Values estimated by a neural network for real and hypothetical materials (not simulated directly):

We ran ML-DFT (r2SCAN) on the Mn impurity in Ta at T = 900 K and found that its free energy of segregation to grain boundaries is -0.69 eV.
We ran ML-hybrid DFT (HSE06) on Pd_In in AgIn2PSe2 (I-4m2) (remark: further charges may be stable) and found that its transition level above valence band (0/-1) is 0.53 eV.
When the a-ZrO2/crystalline PdRe interface, with 4.5 interfacial O atoms per nm² is calculated with ML-DFT (r2SCAN) (remark: a learned potential made the glass; this method failed a lab check), the effective work function is 4.95 eV.
When Cl_S in AgZnSbS4 (Pna21) is calculated with ML-hybrid DFT (HSE06) (remark: further charges may be stable), the transition level above valence band (+1/0) is 1.34 eV.
We ran ML-RPBE on Re2Co (211) (I4/mcm) and found that its adsorption energy of O by RPBE is -1.13 eV.
We ran ML-DFT (r2SCAN) on BaAuF6 (P-1) and found that its hole mass is 17.3 m_e.
We ran ML-DFT (r2SCAN) on BaRaO2 (P3121) and found that its predicted band gap is 2.32 eV.
When Al0.1875Ga0.8125As/AlAs0.875P0.125 on GaAs(001) is calculated with ML-HSE06 with spin–orbit coupling (remark: this method failed a lab check), the hole barrier from the first layer into the second is 0.53 eV.
We ran ML-DFT (r2SCAN) on Gd16MnNi7Ru24 (C2) and found that its resistivity at 300 K is 89 μΩ cm.
We ran ML-DFT (r2SCAN) on Zr3RhIr2Zn2In (Amm2) and found that its shear modulus is 45.1 GPa.
When amorphous SiO2/HfO2 with a mixed-oxide dipole layer (75% Zr, 25% Yb) is calculated with ML-DFT (r2SCAN) (remark: a learned potential made the glass; this method failed a lab check; the HfO2 is largely crystalline), the threshold shift is -0.101 V.
When CaPtCu4 (110) (F-43m) is calculated with ML-DFT (r2SCAN), the surface energy is 1.34 J/m².